# ML estimates for real and hypothetical materials (not first-principles results)

La2Y3Zn4Cu2Pt [I-4m2]
functional: ML-DFT (r2SCAN)
shear modulus: 20 GPa

interface between OsNb and a-ZrO2
functional: ML-DFT (r2SCAN)
remark: a learned potential made the glass
unrelaxed work of separation: 3.4 J/m²

Mg on amorphous SiO2
functional: ML-DFT (r2SCAN)
remark: a learned potential made the glass
unrelaxed work of separation: 1.1 J/m²

LaO(O2) [Pmmn]
functional: ML-r2SCAN+rVV10
formation energy: -2.3 eV/atom